Machine-learning estimates, not calculations

{"compound": "LaAlO3", "space_group": "No. 167", "system": "diffusion of interstitial Pt, rhombohedral, charge state +4", "method": "ML-r²SCAN", "migration barrier [eV]": 2.81}
{"compound": "ZB InP", "system": "complex formed by a P vacancy and B on the In site (V(P)–B(In))", "method": "ML-HSE06", "remark": "shallow levels aren't counted", "transition level ε(0/-) measured down from the CBM [eV]": 0.05}
{"compound": "monoclinic Ga2O3", "system": "complex formed by a Ga vacancy and Lu on the Ga site (V(Ga)–Lu(Ga))", "method": "ML-predicted HSE06", "remark": "shallow levels aren't counted", "transition level ε(-/2-) measured from the VBM [eV]": 2.06}
{"compound": "HfO2", "space_group": "Pca21", "system": "Li on Hf's site next to Si on Hf's site", "method": "ML-predicted HSE06", "E_bind (Fermi energy at mid-gap, positive = bound) [eV]": 0.85}
{"compound": "monoclinic ZrO2", "space_group": "P21/c", "system": "S on O's site next to interstitial C", "method": "surrogate HSE06", "remark": "shallow levels aren't counted", "transition level ε(+/0) measured from the VBM [eV]": 2.96}
{"compound": "ZrSiO4", "space_group": "No. 141", "system": "migration of the Se(O)–V(O) pair, zircon-type, charge state +2", "method": "ML-estimated r²SCAN", "migration barrier [eV]": 2.83}
{"compound": "h-BN", "space_group": "P63/mmc", "system": "In on B's site next to interstitial Cr", "method": "ML-predicted HSE06", "E_bind ((In(B)–Cr(i)) (q = 0) from In(B) (q = 0) + Cr(i) (q = 0), positive = bound) [eV]": 2.11}
{"compound": "2H-MoS2", "system": "complex formed by a S vacancy and N on the S site (V(S)–N(S))", "method": "ML-HSE06", "E_bind (neutral defects, positive = bound) [eV]": 0.51}
{"compound": "4H-SiC", "system": "complex formed by Cl at an interstitial site and F on the C site (Cl(i)–F(C))", "method": "ML-HSE06", "E_bind (Fermi energy at the conduction band edge, positive = bound) [eV]": 2.63}
{"compound": "C", "space_group": "Fd-3m", "system": "Ga on C's site next to P on C's site", "method": "ML-estimated HSE06", "remark": "shallow levels aren't counted", "transition level ε(+/0) measured from the VBM [eV]": 0.59}
{"compound": "rock-salt MgO", "system": "complex formed by H at an interstitial site and Cl at an interstitial site (H(i)–Cl(i))", "method": "ML-estimated HSE06", "remark": "shallow levels aren't counted", "transition level ε(+/0) measured from the VBM [eV]": 3.46}
{"compound": "Al2O3", "space_group": "No. 167", "system": "diffusion of interstitial N, corundum, charge state +1", "method": "surrogate HSE06", "migration barrier [eV]": 2.34}